Q: What does ML-r2SCAN+rVV10 give for Ac2PdSb2 (#186)?
A: The bare plasma frequency ωpl is 0.60 eV.

Task: estimate the ML-r²SCAN result for Ce2Ti3In9CuIr (P4/mmm).
Answer: bare plasma frequency ωpl 2.38 eV

Q: What does ML-r²SCAN give for Nb5Cu3Sn2 (Cmcm)?
A: The bare plasma frequency ωpl is 2.69 eV.

Task: estimate the ML-r²SCAN result for PdCu5Si2 (Pbam).
Answer: bare plasma frequency ωpl 6.29 eV

Q: What does ML-r²SCAN give for Sr13Ca2 (#2)?
A: The bare plasma frequency ωpl is 2.12 eV.

Task: estimate the ML-r²SCAN result for Zr2PtC (R-3m).
Answer: bare plasma frequency ωpl 4.35 eV

Q: What does ML-r²SCAN give for Hf2IrAl3 (R-3m)?
A: The bare plasma frequency ωpl is 3.96 eV.

Q: What does ML-r²SCAN give for AlIrSb2 (P-3m1)?
A: The bare plasma frequency ωpl is 4.85 eV.

Task: estimate the ML-r2SCAN+rVV10, from the Fermi surface result for ThNi2Sn2 (#129).
Answer: average plasma frequency 4.07 eV

Q: What does ML-r2SCAN+rVV10 give for Ag4Mn3Te8 (#166)?
A: The bare plasma frequency ωpl is 3.22 eV.

Task: estimate the ML-r²SCAN result for ThFe3 (R-3m).
Answer: bare plasma frequency ωpl 2.76 eV

Task: estimate the ML-r²SCAN result for Mg2Mn2In (#65).
Answer: bare plasma frequency ωpl 4.08 eV

Q: What does ML-r²SCAN give for VRh4Mg3 (#166)?
A: The bare plasma frequency ωpl is 3.26 eV.

Q: What does ML-r²SCAN give for Sc2TaIr (#225)?
A: The bare plasma frequency ωpl is 4.97 eV.

Task: estimate the ML-r²SCAN result for Rh2CuSn (I4/mmm).
Answer: bare plasma frequency ωpl 5.53 eV

Q: What does ML-r²SCAN give for As3Ir (#62)?
A: The bare plasma frequency ωpl is 1.01 eV.

Q: What does ML-r²SCAN give for Fe2Pd3Pt (#65)?
A: The bare plasma frequency ωpl is 5.35 eV.

Q: What does ML-r²SCAN give for Mg5IrAg4 (#123)?
A: The bare plasma frequency ωpl is 6.47 eV.

Task: estimate the ML-r²SCAN result for Pt2NiZn2 (#141).
Answer: bare plasma frequency ωpl 4.67 eV

Task: estimate the ML-r²SCAN result for Zr6TaIn5 (#65).
Answer: bare plasma frequency ωpl 2.54 eV

Task: estimate the ML-r²SCAN result for SrZrAs2 (#1).
Answer: bare plasma frequency ωpl 1.07 eV

Q: What does ML-r²SCAN give for TiCoB (#62)?
A: The intraband plasma energy at the r2SCAN level is 2.06 eV.

Q: What does ML-r²SCAN give for IrPd3Ge4 (#6)?
A: The bare plasma frequency ωpl is 3.90 eV.

Q: What does ML-r²SCAN give for Nb2Co3Rh3 (C2/m)?
A: The bare plasma frequency ωpl is 3.40 eV.